Task: estimate the ML-r2SCAN meta-GGA result for amorphous Fe73B11Bi16 (remark: a learned potential made the glass).
Answer: density 8.36 g/cm³

Q: What does ML-r2SCAN+rVV10 give for amorphous Ge32Sb34Se34 (remark: a learned potential made the glass)?
A: The density is 5.32 g/cm³.

Q: What does ML-r2SCAN+rVV10 give for (In₂O₃)₀.₃₃₈(MgO)₀.₅₂₉(Al₂O₃)₀.₁₃₂ glass (remark: a learned potential made the glass)?
A: The density is 5.10 g/cm³.

Q: What does ML-r2SCAN meta-GGA give for non-crystalline Co₇₅La₁₉P₆ (remark: a learned potential made the glass)?
A: The density is 7.65 g/cm³.

Q: What does ML-r2SCAN+rVV10 give for La₀.₅₃Y₀.₄₁Sr₀.₀₆O₀.₇₈₂N₀.₄₅₉ glass (remark: a learned potential made the glass)?
A: The density is 5.57 g/cm³.

Q: What does ML-r2SCAN+rVV10 give for (Al₂O₃)₀.₃₉₈(B₂O₃)₀.₂₂₈(SiO₂)₀.₃₇₄ glass (remark: a learned potential made the glass)?
A: The density is 2.51 g/cm³.

Task: estimate the ML-r2SCAN+rVV10 result for Zr₀.₈₇La₀.₁₃O₀.₇₇₄N₀.₇₇₄ glass (remark: a learned potential made the glass).
Answer: density 5.66 g/cm³

Q: What does ML-r2SCAN+rVV10 give for (SiO₂)₀.₇₉₅(Ga₂O₃)₀.₂₀₅ glass (remark: a learned potential made the glass)?
A: The density is 2.89 g/cm³.

Task: estimate the ML-r2SCAN+rVV10 result for amorphous C48Hf31Si21 oxide (remark: a learned potential made the glass).
Answer: density 4.58 g/cm³

Q: What does ML-r2SCAN meta-GGA give for non-crystalline Zr₄₃Sr₂₉Y₂₈ (remark: a learned potential made the glass)?
A: The density is 4.39 g/cm³.

Q: What does ML-r2SCAN+rVV10 give for (SiO₂)₀.₈₅₇(Li₂O)₀.₁₀₃(B₂O₃)₀.₀₄ glass (remark: a learned potential made the glass)?
A: The density is 2.24 g/cm³.

Task: estimate the ML-r2SCAN+rVV10 result for (ZrO₂)₀.₆₅(HfO₂)₀.₁₈(BaO)₀.₁₇ glass (remark: a learned potential made the glass).
Answer: density 6.05 g/cm³

Q: What does ML-r2SCAN+rVV10 give for amorphous As56Zn26Sn18 oxide (remark: a learned potential made the glass)?
A: The density is 4.95 g/cm³.

Task: estimate the ML-r2SCAN+rVV10 result for amorphous Pd71Sr13Ta11Ti5 oxide (remark: a learned potential made the glass).
Answer: density 6.09 g/cm³

Task: estimate the ML-r2SCAN+rVV10 result for Ta₀.₆₇Ba₀.₃₃O₀.₇₂₆N₀.₈₅₃ glass (remark: a learned potential made the glass).
Answer: density 7.55 g/cm³

Q: What does ML-r2SCAN+rVV10 give for Si₀.₇₁Zr₀.₂₅B₀.₀₄O₀.₉₄₉N₀.₆₈₇ glass (remark: a learned potential made the glass)?
A: The density is 3.39 g/cm³.